ML estimates for possibly hypothetical materials (not calculations).

Calculations on TiO(CO3) (Cmme) with ML-r2SCAN+rVV10 yield an energy of formation of -2.29 eV/atom.

Calculations on Pr<sub>8</sub>NiSn<sub>8</sub>Pt<sub>7</sub> (P2/m) with ML-r²SCAN yield an energy of formation of -1.05 eV/atom.

With ML-r2SCANh, we obtain for ZnCo<sub>15</sub>Sn<sub>8</sub>O<sub>32</sub> (P1) an energy of formation of -1.53 eV/atom.

Calculations on PdY<sub>2</sub> (P-62m) with ML-r²SCAN yield an energy of formation of -0.62 eV/atom.